# ML estimates for possibly hypothetical materials (not simulated directly)

Q: What does ML-r2SCAN give for amorphous B54H35N11 at 1.426 g/cm³ (remark: a learned potential made the glass)?
A: The static dielectric constant is 5.20.

Q: What does ML-r2SCAN give for NiPtCuIn (P4mm)?
A: The bulk modulus is 174 GPa.

Q: What does ML-r2SCAN+rVV10 give for the ErNiSb(110) [F-43m]/6H SiC(0001)A interface, lattice match 2 (remark: this method failed a lab check)?
A: The work of separation is 3.13 J/m².

Q: What does ML-r2SCAN+rVV10 give for amorphous 63SnO2·25TiO2·12SiO2 (remark: a learned potential made the glass)?
A: The density is 5.47 g/cm³.

Task: estimate the ML-r2SCAN+rVV10 result for K5CoPoO2 (No. 123) (remark: without LO-TO splitting).
Answer: highest zone-center phonon frequency 671 cm-1

Task: estimate the ML-r2SCAN+rVV10 result for the LaYO3(100) [Pnma]/SiO2(100) [I-42d] interface (remark: this method failed a lab check).
Answer: work of separation 2.87 J/m²

Task: estimate the ML model of a learned potential result for amorphous Cd34Sb8Se47Te11.
Answer: density 4.90 g/cm³

Q: What does ML-r2SCAN give for Mg2CuAg (No. 225)?
A: The mean linear thermal expansion at 300 K is 20.7 ppm/K.

Task: estimate the ML-r2SCAN with hybrid band edges result for amorphous Al0.8Pa0.2O1.46N0.16 on GaN (remark: a learned potential made the glass; this method failed a lab check).
Answer: electron barrier 1.97 eV

Task: estimate the ML-r2SCAN+rVV10 result for C(111) (diamond structure) covered by CuZn(110) (remark: this method failed a lab check).
Answer: work of separation 1.00 J/m²

Task: estimate the ML-r2SCAN result for amorphous 47.1Nb2O5·52.9GeO2 (remark: a learned potential made the glass).
Answer: static dielectric constant 14.0

Task: estimate the ML-HSE06 result for a-Mg0.78Y0.11Al0.11O0.651N0.306 (remark: a learned potential made the glass).
Answer: estimated gap with tail states 3.05 eV

Task: estimate the ML-r2SCAN+rVV10 result for the BaCu2S2(001) [Pnma]/CrB4(001) [Pnnm] interface (remark: this method failed a lab check).
Answer: work of separation 2.45 J/m²

Task: estimate the ML-r2SCAN result for a KYO2(11-1) slab (No. 15).
Answer: surface energy 0.70 J/m2

Task: estimate the ML-r2SCAN+D4 result for Pt5Te6 (No. 166).
Answer: bulk modulus 58 GPa

Q: What does ML-r2SCAN give for La2CoPoIr3Rh (No. 139)?
A: The shear modulus is 42.4 GPa.